# Properties predicted by machine learning for known or invented materials

Within ML-r2SCAN with HSE06's shift, amorphous Te-Ge-Sb (29 at.% Ge and 12 at.% Sb, balance Te) (remark: a learned potential made the glass; this method failed a lab check) is found to have a predicted Tauc gap energy E$_{T}$ of 0.49 eV. Within ML-r2SCAN+U, Mg$_{2}$InO$_{5}$ (Cc, monoclinic) is found to have a CBM effective mass of 4.8 m_e. Within ML-HSE06, N$_{Se}$ in CaZn$_{3}$Se$_{4}$ (P-43m, cubic) (remark: further charges may be stable) is found to have an acceptor level (0/-1) above E$_{v}$ of 0.38 eV. Within ML-r2SCAN+rVV10 with HSE06 band edges, Rh(001) on Ta3N5(110) (pseudobrookite structure) is found to have a φ$_{Bn}$ of 0.76 eV. Within ML-r2SCAN+rVV10, Ti$_{5}$Al$_{9}$VCo$_{7}$ (Imm2, orthorhombic) is found to have an incompressibility of 157 GPa. the (210) HfMn$_{2}$Au surface (Pc, monoclinic) was studied in ML-PBEsol, where its E$_{vac}$ − E$_{F}$ equals 4.26 eV. Within ML-HSE06 + spin-orbit coupling, In$_{0.3125}$Al$_{0.6875}$As$_{0.1875}$Sb$_{0.8125}$/AlAsSb (43.75% Sb) (substrate: In$_{0.75}$Al$_{0.25}$As(001)) (remark: this method failed a lab check) is found to have a valence band offset (In$_{0.3125}$Al$_{0.6875}$As$_{0.1875}$Sb$_{0.8125}$ relative to AlAs$_{0.5625}$Sb$_{0.4375}$) of 0.51 eV. Within ML-r2SCAN+U, Al$_{3}$VO$_{6}$ (C2/m, monoclinic) is found to have a ΔH$_{f}$ of -3.14 eV per atom. CsGdW$_{2}$O$_{8}$ (P-3m1, trigonal) was studied in ML-r2SCAN (remark: without LO-TO splitting), where its highest phonon wavenumber at q = 0 (without LO–TO splitting) equals 1010 cm⁻¹. Within ML-r2SCAN+rVV10, the triclinic HfZrO$_{4}$(001) [baddeleyite (001)]/hexagonal InN(10-10) interface (remark: this method failed a lab check) is found to have an interface separation energy of 1.64 J m⁻². Au$_{4}$Ir (I4/m, tetragonal) was studied in ML-PBEsol, where its modulus of rigidity equals 33.8 GPa. Within ML-r2SCAN, ReSbO6 (P21/m) is found to have an incompressibility of 69 GPa. Within ML-r2SCAN, Ta$_{2}$O$_{2}$N (C222$_{1}$, orthorhombic) (remark: without LO-TO splitting) is found to have a highest phonon wavenumber at q = 0 (without LO–TO splitting) of 766 cm⁻¹. a film of CuZn(110) on rutile-structured SnO$_{2}$(110) was studied in ML-r2SCAN+rVV10 with HSE06 band edges, where its φ$_{Bn}$ equals -0.21 eV. The (100) surface of Ag2MnP2O7 (P-1) (from the bulk band edges) was studied in ML-r2SCAN+U, where its ionisation energy equals 6.20 eV. a film of CuZn(110) on Ca-terminated orthorhombic perovskite-structured CaTiO$_{3}$(010) was studied in ML-r2SCAN+rVV10 with HSE06 band edges, where its φ$_{Bn}$ equals 1.09 eV. a film of TiN(001) on berlinite-structured GaPO$_{4}$(01−12) was studied in ML-r2SCAN+rVV10 with HSE06 band edges, where its φ$_{Bn}$ equals 1.82 eV. Th$_{2}$SiHRhPb$_{4}$O$_{12}$ (P-3m1, trigonal) was studied in ML-r2SCAN+U, where its valence-band hole effective mass equals 3.01 m_e. amorphous Si$_{37}$Zr$_{2.8}$O$_{21.7}$N$_{38.6}$ was studied in ML-r2SCAN with HSE06's shift (remark: a learned potential made the glass; this method failed a lab check), where its predicted Tauc gap energy E$_{T}$ equals 3.81 eV. Within ML-GW (G0W0 from r2SCAN), Li2S (Fm-3m) is found to have a predicted energy gap of 5.67 eV. the (10-1) Hf$_{2}$GeSi surface (P2$_{1}$/m, monoclinic) was studied in ML-r2SCAN, where its surface energy σ equals 1.57 J m⁻². Within ML-r2SCAN, Ca$_{2}$NiGa$_{6}$ (C2/m, monoclinic) is found to have a modulus of rigidity of 35.4 GPa. C migration by the vacancy mechanism in Cr4Ge9C (I-4) (path: the easiest) was studied in ML-r2SCAN on a learned potential's paths, where its E$_{m}$ equals 2.32 eV. the SbPd–a-HfO$_{2}$ interface was studied in ML-r2SCAN (remark: a learned potential made the glass; this method failed a lab check), where its effective workfunction Φ$_{eff}$ equals 4.76 eV. Li$_{Sr}$ in strontium metaplumbate (P-1, triclinic) (growth conditions giving the lowest defect formation energy) was studied in ML-r2SCAN+rVV10 with HSE06 band edges (remark: further charges may be stable), where its midgap formation energy equals 1.94 eV. amorphous Te-Sb-Ge-Se (27 at.% Sb, 24 at.% Ge and 6 at.% Se, balance Te) was studied in ML-r2SCAN+D3 (remark: a learned potential made the glass), where its predicted band gap (tail states excluded) equals 0.98 eV. Within ML-HSE06, the (221) surface of Hf2N2Te (Cmcm) (from the bulk band edges) is found to have an ionisation energy of 4.88 eV. Cu$_{2}$SiO$_{4}$ (Fd-3m, cubic) was studied in ML-HSE06 with spin-orbit coupling where it matters, over all directions, where its CBM effective mass equals 3.2 m_e. A neutral N vacancy in Ti3PtN (Fm-3m) (N-rich) was studied in ML-r2SCAN, where its defect formation energy equals 4.73 eV. Within ML-r2SCAN, the (10-2) surface of Ca2ZrAgRh (P-1) is found to have an E$_{vac}$ − E$_{F}$ of 2.90 eV. Al0.4375Ga0.5625N/Mg0.1875Zn0.8125O on Cd0.0625Zn0.9375O(0001) was studied in ML-HSE06 + spin-orbit coupling (remark: this method failed a lab check), where its valence band offset (Al$_{0.4375}$Ga$_{0.5625}$N relative to Mg$_{0.1875}$Zn$_{0.8125}$O) equals -0.05 eV. Within ML-r2SCAN+rVV10, two-layer VLiAs$_{2}$S$_{6}$ (remark: this method failed a lab check) is found to have a separation work of 0.259 J m⁻².